compound  space group  system  method  remark  result
Ca2MnN3  C2/c  -  ML-r²SCAN  -  estimated VBM–CBM gap 0.62 eV
β-Al0.5In0.25Ga1.25O3/β-(InxGa1−x)2O3 (x = 0.25) heterojunction, strained to β-Ga2O3 (010)  -  -  an ML model of a dielectric-dependent hybrid + spin-orbit coupling  this method failed a lab check  conduction band step from the first layer to the second layer -0.72 eV
Gd5Ru19P12  P-62m, hexagonal  -  ML-r²SCAN  -  electron-phonon resistivity at 300 K 90 μΩ·cm
ZnGe5As2  P-4m2  -  ML-r²SCAN  -  estimated VBM–CBM gap 0.00 eV
F-43m ZnS(110) on Pbcn Rh2O3(100)  -  -  ML-r2SCAN+rVV10 with HSE06 band edges  -  valence band step from the substrate to the film -0.34 eV
film of Sb(0001) on KBr(001) (rock salt structure)  -  -  ML-r2SCAN+rVV10  this method failed a lab check  interface separation energy 0.20 J m⁻²
crystalline YZrN2 on top of a-HfO2, with 7 O/nm² at the interface  -  -  ML-r²SCAN  a learned potential made the glass  work per unit area to separate the interface without relaxation 3.41 J m⁻²
MnAl3  Cmce, orthorhombic  -  ML-r²SCAN  -  electron-phonon resistivity at 300 K 54 μΩ·cm
Li2S  Pnma  F on S's site  ML-r2SCAN with HSE06 band edges  further charges may be stable  ε(-/0) − Ev 3.99 eV
(11-2) CdAl4O7 surface  C2/c, monoclinic  from the bulk band edges  ML-HSE  -  ionization potential (IP) 8.34 eV
Sc2TiO5  C2/m, monoclinic  -  ML-r²SCAN  -  electron effective mass 2.06 m_e
Si2BP  P222_1, orthorhombic  -  ML-r2SCAN+rVV10  -  effective hole mass 0.39 m_e